Output of a DFT surrogate for known or invented materials

YbClF (P4/nmm, no. 129) by ML-HSE06 hybrid DFT → estimated Eg^dir 3.12 eV
PrMnCr6RhSe10 (R-3, no. 148) by ML-HSE06 hybrid DFT (remark: 4f levels left out) → estimated Eg^dir 1.02 eV
Nb2SeO6 (P1, no. 1) by ML-r²SCAN+rVV10 → estimated Eg^dir 2.27 eV
RbAgCr2O7 (Pnma) by ML-r2SCAN meta-GGA → estimated Eg^dir 1.62 eV
YAl3Ni6B2O15 (Cmcm, no. 63) by ML-r²SCAN+U → estimated Eg^dir 3.55 eV
Cs3RbTe2O8 (P4_332, no. 212) by ML-HSE06 hybrid DFT → estimated Eg^dir 4.64 eV
CuMnWO6 (P42nm) by ML-HSE06 hybrid DFT → estimated Eg^dir 2.01 eV
Si10H12S3 (C2/m, no. 12) by ML-r²SCAN+rVV10 → estimated Eg^dir 2.63 eV